Surrogate-model predictions

| Crystal | Space group | System | Functional | Migration barrier [eV] |
|---|---|---|---|---|
| zinc-blende ZnS | - | Ni diffusing interstitially, q = +2 | ML-estimated DFT-r2SCAN | 0.62 |
| ZrO2 | P42/nmc | Ga migration by the interstitial mechanism, tetragonal, charge +1 | estimated DFT-r2SCAN | 1.65 |
| MgO | Fm-3m | Se migration by the vacancy mechanism, rock-salt, on O's site, paired with a vacancy of O, charge -2 | ML-DFT-r2SCAN | 5.15 |
| BeO | P63mc | Cr migration by the interstitial mechanism, wurtzite, charge +1 | ML-estimated DFT-r2SCAN | 1.51 |